ML estimates for possibly hypothetical materials (not first-principles results)

hexagonal Mg4VO5 (P6_3/mmc) by ML-r²SCAN shifted to the HSE06 gap => limiting efficiency of a 0.5-micrometre-thick solar cell based on the direct absorption spectrum 0.1 %
tetragonal F2Pt4AuAs3 (P-4m2) by ML-r2SCAN => ρλ along the worst axis 73 ×10⁻¹⁶ Ω m²
cubic HgPo (mercury polonide) (Fm-3m) by ML-r²SCAN+rVV10 => imaginary part of the interband dielectric function at 5 eV 2.54
trigonal Ba3Ga2ZrO8 (P-3m1) by ML-r²SCAN+U => m_e* (DOS) 0.80 m0